# Learned estimates of DFT results (not first-principles results)

We ran ML-HSE06 with spin–orbit coupling on an Al0.125Ga0.875N/In0.1875Al0.5Ga0.3125N heterostructure on a (0001) AlN substrate (remark: this method failed a lab check) and found that its conduction band offset Ec(In0.1875Al0.5Ga0.3125N) − Ec(Al0.125Ga0.875N) is -0.2 eV. We ran ML-HSE06 with spin–orbit coupling on GaAs0.625P0.375/Zn0.375Cd0.625S on AlP(001) (remark: this method failed a lab check) and found that its conduction band offset Ec(Zn0.375Cd0.625S) − Ec(GaAs0.625P0.375) is -0.7 eV. We ran ML-HSE06 with spin–orbit coupling on a CdO/Al0.0625Ga0.9375N heterostructure on a (10−10) Al0.1875Ga0.8125N substrate (remark: this method failed a lab check) and found that its conduction band offset Ec(Al0.0625Ga0.9375N) − Ec(CdO) is 1.5 eV. We ran ML-HSE06 with spin–orbit coupling on an Al0.375Ga0.625As/Al0.75Ga0.25As heterostructure on a (001) GaAs substrate (remark: this method failed a lab check) and found that its conduction band offset Ec(Al0.75Ga0.25As) − Ec(Al0.375Ga0.625As) is -0.1 eV. When a Ge/GaAs0.5625Sb0.4375 heterostructure on a (001) GaAs substrate is calculated with ML-HSE06 with spin–orbit coupling (remark: this method failed a lab check), the conduction band offset Ec(GaAs0.5625Sb0.4375) − Ec(Ge) is 0.1 eV. We ran ML-HSE06 with spin–orbit coupling on an In0.4375Ga0.5625Sb/In0.3125Al0.25Ga0.4375Sb heterostructure on a (110) InAs0.8125Sb0.1875 substrate (remark: this method failed a lab check) and found that its conduction band offset Ec(In0.3125Al0.25Ga0.4375Sb) − Ec(In0.4375Ga0.5625Sb) is 0.3 eV. When an In0.375Al0.625As0.375Sb0.625/Al0.375Ga0.625As0.4375Sb0.5625 heterostructure on a (110) GaSb substrate is calculated with ML-HSE06 with spin–orbit coupling (remark: this method failed a lab check), the conduction band offset Ec(Al0.375Ga0.625As0.4375Sb0.5625) − Ec(In0.375Al0.625As0.375Sb0.625) is -0.4 eV. When an Al0.125Ga0.875As/In0.625Ga0.375P heterostructure on a (001) GaAs substrate is calculated with ML-HSE06 with spin–orbit coupling (remark: this method failed a lab check), the conduction band offset Ec(In0.625Ga0.375P) − Ec(Al0.125Ga0.875As) is 0.0 eV. We ran ML-HSE06 with spin–orbit coupling on an In0.1875Ga0.8125N/In0.25Al0.5625Ga0.1875N heterostructure on a (0001) GaN substrate (remark: this method failed a lab check) and found that its conduction band offset Ec(In0.25Al0.5625Ga0.1875N) − Ec(In0.1875Ga0.8125N) is 0.5 eV. We ran ML-HSE06 with spin–orbit coupling on a Si0.9375Sn0.0625/Si0.5Ge0.5 heterostructure on a (110) Si0.25Ge0.65625Sn0.09375 substrate (remark: this method failed a lab check) and found that its conduction band offset Ec(Si0.5Ge0.5) − Ec(Si0.9375Sn0.0625) is 0.2 eV. When a Ge/Al0.625Ga0.375As heterostructure on a (110) AlAs0.625Sb0.375 substrate is calculated with ML-HSE06 with spin–orbit coupling (remark: this method failed a lab check), the conduction band offset Ec(Al0.625Ga0.375As) − Ec(Ge) is 0.6 eV. We ran ML-HSE06 with spin–orbit coupling on an In0.3125Ga0.6875P/In0.5Al0.5As0.0625P0.9375 heterostructure on a (001) InP substrate (remark: this method failed a lab check) and found that its conduction band offset Ec(In0.5Al0.5As0.0625P0.9375) − Ec(In0.3125Ga0.6875P) is 0.1 eV. We ran ML-HSE06 with spin–orbit coupling on an In0.375Ga0.625As0.8125Sb0.1875/ZnS0.4375Te0.5625 heterostructure on a (001) InP substrate (remark: this method failed a lab check) and found that its conduction band offset Ec(ZnS0.4375Te0.5625) − Ec(In0.375Ga0.625As0.8125Sb0.1875) is 0.9 eV. We ran ML-HSE06 with spin–orbit coupling on an Al0.625Ga0.375N/In0.125Al0.5Ga0.375N heterostructure on a (0001) GaN substrate (remark: this method failed a lab check) and found that its conduction band offset Ec(In0.125Al0.5Ga0.375N) − Ec(Al0.625Ga0.375N) is -0.6 eV. When an In0.4375Al0.3125Ga0.25As/In0.0625Al0.0625Ga0.875As heterostructure on a (001) Al0.6875Ga0.3125As substrate is calculated with ML-HSE06 with spin–orbit coupling (remark: this method failed a lab check), the conduction band offset Ec(In0.0625Al0.0625Ga0.875As) − Ec(In0.4375Al0.3125Ga0.25As) is 0.0 eV. When a Cd0.5625Mg0.4375Te/Cd0.3125Mg0.6875Te heterostructure on a (001) CdTe substrate is calculated with ML-HSE06 with spin–orbit coupling (remark: this method failed a lab check), the conduction band offset Ec(Cd0.3125Mg0.6875Te) − Ec(Cd0.5625Mg0.4375Te) is 0.2 eV.